# Properties predicted by machine learning (not first-principles results)

ML-DFT-r2SCAN run on FeCo4Ga (C2/m, #12), (310) facet finished: ΔE_S* (r2SCAN) = -2.3 eV
ML-DFT-r2SCAN run on Ba3Cd9Bi4Br12 (R-3m), (10-11) surface finished: surface energy per unit area = 0.2 J m-2
ML-r²SCAN+rVV10 run on titanium tetrafluoride (P-1, #2), at 300 K finished: lattice thermal conductivity without isotope scattering = 1.5 W/mK
ML-HSE06 on a learned potential's paths run on zinc pyrophosphate (C2/c, #15), zinc vacancy diffusion, ion charge: 2, path: the easiest finished: migration energy barrier = 0.9 eV
an ML model of a dielectric-dependent hybrid with spin–orbit coupling run on β-Al0.5Ga1.5O3/β-Al1.25In0.25Ga0.5O3 heterojunction, pseudomorphic on β-AlIn0.25Ga0.75O3(−201) (remark: this method failed a lab check) finished: ΔE_c (β-Al1.25In0.25Ga0.5O3 relative to β-Al0.5Ga1.5O3) = 0.4 eV
ML-RPBE run on spinel CuCr2Se4, (100) facet finished: CO adsorption energy using the revised PBE functional of Hammer, Hansen and Nørskov = -0.6 eV
ML-r²SCAN+rVV10 run on a-HfO2-ZnO-GeO2-SiO2 (24 mol% ZnO, 10 mol% GeO2 and 9 mol% SiO2, balance HfO2) (remark: a learned potential made the glass) finished: per-atom formation energy = -3.1 eV per atom
ML-DFT-r2SCAN run on Mg5Bi2 (C2/c, #15) finished: ρ(300 K) = 48 μΩ-cm